A fitted model's guesses (not simulated directly)

With ML-r2SCAN+rVV10 with HSE06 band edges, we obtain for Sb(01-12)/monolayer PtS2 (remark: this method failed a lab check) an electron barrier of 0.62 eV. Calculations on Y(0001)/monolayer SnS with ML-r2SCAN+rVV10 with HSE06 band edges (remark: this method failed a lab check) yield an electron barrier of 0.91 eV. Calculations on Bi(01-12)/monolayer MoS2 with ML-r2SCAN+rVV10 with HSE06 band edges (remark: this method failed a lab check) yield an electron barrier of 0.35 eV. With ML-r2SCAN+rVV10 with HSE06 band edges, we obtain for NiAl(110)/monolayer Bi2Se3 (remark: this method failed a lab check) an electron barrier of -0.71 eV. Calculations on Ru(0001)/monolayer PtS2 with ML-r2SCAN+rVV10 with HSE06 band edges (remark: this method failed a lab check) yield an electron barrier of 1.26 eV. Calculations on Fe(110)/monolayer BiOCl with ML-r2SCAN+rVV10 with HSE06 band edges (remark: this method failed a lab check) yield an electron barrier of -0.40 eV. Calculations on monolayer WSSe (Se side down) on Fe(100) with ML-r2SCAN+rVV10 with HSE06 band edges (remark: this method failed a lab check) yield an electron barrier of 0.63 eV. With ML-r2SCAN+rVV10 with HSE06 band edges, we obtain for monolayer MoSe2 on ZrTe2 (remark: this method failed a lab check) an electron barrier of 1.16 eV. With ML-r2SCAN+rVV10 with HSE06 band edges, we obtain for ZrTe2/monolayer HfSe2 (remark: this method failed a lab check) an electron barrier of 0.31 eV. With ML-r2SCAN+rVV10 with HSE06 band edges, we obtain for Pt(100)/monolayer GeSe (remark: this method failed a lab check) an electron barrier of 0.82 eV. Calculations on Ni(111)/monolayer GaTe with ML-r2SCAN+rVV10 with HSE06 band edges (remark: this method failed a lab check) yield an electron barrier of 0.70 eV. With ML-r2SCAN+rVV10 with HSE06 band edges, we obtain for RhTe2/monolayer WSe2 (remark: this method failed a lab check) an electron barrier of 1.26 eV. With ML-r2SCAN+rVV10 with HSE06 band edges, we obtain for Bi(01-12)/monolayer antimonene (remark: this method failed a lab check) an electron barrier of 0.72 eV. With ML-r2SCAN+rVV10 with HSE06 band edges, we obtain for monolayer GaTe on NiAl(110) (remark: this method failed a lab check) an electron barrier of 0.57 eV. Calculations on monolayer α-In2Se3 (tetrahedral In down) on Pb(100) with ML-r2SCAN+rVV10 with HSE06 band edges (remark: this method failed a lab check) yield an electron barrier of 0.16 eV. Calculations on monolayer WSe2 on W(111) with ML-r2SCAN+rVV10 with HSE06 band edges (remark: this method failed a lab check) yield an electron barrier of 0.70 eV. With ML-r2SCAN+rVV10 with HSE06 band edges, we obtain for Nb(110)/monolayer GaS (remark: this method failed a lab check) an electron barrier of 1.51 eV. Calculations on Ti3C2Cl2/monolayer WS2 with ML-r2SCAN+rVV10 with HSE06 band edges (remark: this method failed a lab check) yield an electron barrier of 0.83 eV. With ML-r2SCAN+rVV10 with HSE06 band edges, we obtain for Cd(10-10)/monolayer PtTe2 (remark: this method failed a lab check) an electron barrier of 0.66 eV. With ML-r2SCAN+rVV10 with HSE06 band edges, we obtain for Cu(100)/monolayer Bi2Se3 (remark: this method failed a lab check) an electron barrier of -0.80 eV. With ML-r2SCAN+rVV10 with HSE06 band edges, we obtain for Ni(100)/monolayer HfSe2 (remark: this method failed a lab check) an electron barrier of 0.25 eV. Calculations on monolayer PbI2 on graphite with ML-r2SCAN+rVV10 with HSE06 band edges (remark: this method failed a lab check) yield an electron barrier of 0.23 eV. Calculations on CuZn(110)/monolayer ZrNCl with ML-r2SCAN+rVV10 with HSE06 band edges (remark: this method failed a lab check) yield an electron barrier of 0.26 eV. With ML-r2SCAN+rVV10 with HSE06 band edges, we obtain for TiTe2/monolayer WSi2N4 (remark: this method failed a lab check) an electron barrier of 2.00 eV. Calculations on NiSi2(111)/monolayer BiOCl with ML-r2SCAN+rVV10 with HSE06 band edges (remark: this method failed a lab check) yield an electron barrier of -0.09 eV. Calculations on Al(100)/monolayer GaS with ML-r2SCAN+rVV10 with HSE06 band edges (remark: this method failed a lab check) yield an electron barrier of 0.84 eV. Calculations on monolayer HfS2 on Tl(10-10) with ML-r2SCAN+rVV10 with HSE06 band edges (remark: this method failed a lab check) yield an electron barrier of 0.24 eV. Calculations on Cu(111)/monolayer PdS2 with ML-r2SCAN+rVV10 with HSE06 band edges (remark: this method failed a lab check) yield an electron barrier of 0.58 eV. Calculations on ZrSiSe/monolayer PbI2 with ML-r2SCAN+rVV10 with HSE06 band edges (remark: this method failed a lab check) yield an electron barrier of 0.70 eV. With ML-r2SCAN+rVV10 with HSE06 band edges, we obtain for CoSi2(110)/monolayer Sb2Te3 (remark: this method failed a lab check) an electron barrier of -0.12 eV. With ML-r2SCAN+rVV10 with HSE06 band edges, we obtain for Au(110)/monolayer ZrS3 (remark: this method failed a lab check) an electron barrier of 0.11 eV. Calculations on NiSi2(111)/monolayer BiOI with ML-r2SCAN+rVV10 with HSE06 band edges (remark: this method failed a lab check) yield an electron barrier of -0.25 eV.